Estimates, from a fitted model

# ML-estimated formation enthalpy per atom [eV/atom]
CaCe$_{0.95}$Pr$_{0.05}$O$_{2.975}$ is -3.57
Zn$_2$Sb is -0.04
N2Te3 [P212121] is 0.44
AsAu is 0.03
AgBrO2F2 is -0.55
trigonal Ti$_{0.9135}$Ge$_{0.1015}$S$_2$ [P$\bar{3}$m1] is -1.36
LuNbGa is -0.46
Fe$_{0.48}$Cr$_{1.52}$O$_3$ is -2.21
Pr2Mn9TcW3O23 is -2.33
RbBrO$_2$F$_2$ is -1.16
Sr$_9$Ce$_2$CrB$_6$N$_{15}$ is -1.27
MnOs5Se is 0.03
NiSbS$_2$ is -0.40
Na$_7$Te$_2$AuF$_6$ is -2.12
RbReS$_4$ is -0.68
CrAs$_2$ is -0.22